Learned estimates of DFT results.

(150)-oriented NiTh6C4 surface (Cmcm); an ML model of the study of adsorption in HSE06+D4 (starting from r2SCAN's structures); HSE06+D4 adsorption energy of oxygen -3.21 eV
glassy 52.8In2O3-37.4HfO2-9.8La2O3 (mol%); ML-r2SCAN+rVV10 (remark: a learned potential made the glass); E-modulus 108 GPa
ordered Cd0.8Zn0.2O (I4); ML-r2SCAN+rVV10; predicted band gap 0.25 eV
GaAs with an amorphous Tb0.8Zr0.2O1.37N0.15 overlayer; ML-r2SCAN with hybrid band edges (remark: a learned potential made the glass; this method failed a lab check; 4f levels left out); electron barrier height 1.72 eV